Estimates, from a fitted model

For each compound: ML-estimated thermal conductivity [W/(m K)]; ML-estimated formation enthalpy [eV/atom]
NaYSeO is 3.6 -2.6
ZnO3F is 2.5 -1.0
MgSc3SbTe4 is 1.5 -1.3
Ru0.1Hf0.9O2 is 4.4 -3.5
HfAs2 (hafnium diarsenide) is 4.7 -0.9
PdSbTb is 2.2 -1.2
Zr2Fe2O7 is 5.6 -2.8
Mn2In4Fe8Si9 is 3.9 -0.25
Rb0.9Li0.1O2 is 1.0 -1.0
K6Ba5Al3As6P4 is 1.0 -0.9
H6I2N6O is 1.2 0.00
Cu3NbS3.97Se0.03 is 3.9 -0.71
MgSiTe3 is 1.2 -0.52
AgLuOS is 1.8 -2.1
TbSe3 is 10 -1.3
TiSb4 is 4.5 -0.28
FeGa0.4Pd1.6 is 34 -0.32
GeK4Te3 is 0.8 -0.9
KSbSc is 2.5 -0.75
AsH5 is 3.5 0.14
Eu0.79Sr0.21F2 is 2.2 -4.1
Cu3GeP7 (P21/m) is 4.0 -0.18
B2Se3 is 9 -0.23
PrCo5P3 is 3.6 -0.79
TaI5 (tantalum(V) iodide) is 0.69 -0.47
Al0.24Ga0.76N is 35 -1.0
Na18Sr4Mn3Mo2O20 is 1.9 -2.0
CoAuLa4 is 0.71 -0.35
Be0.97Zn0.03O is 75 -3.1
EuZnSiS4 is 1.5 -1.4
Al12Te is 50 -0.10
Ge4Sb2Se5 is 1.3 -0.27